Rough figures, taken from calculations and perturbed at random

monoclinic HfO<sub>2</sub>, Sr–F defect pair (Sr<sub>Hf</sub>–F<sub>i</sub>) by approximate HSE06 hybrid DFT (remark: Sr_Hf–F_i can rearrange into a lower defect; F_i can rearrange into a lower defect) -> association energy ((Sr<sub>Hf</sub>-F<sub>i</sub>)<sup>3-</sup> from Sr<sub>Hf</sub><sup>2-</sup> + F<sub>i</sub><sup>1-</sup>, energy cost of separating the pair) 0.05 eV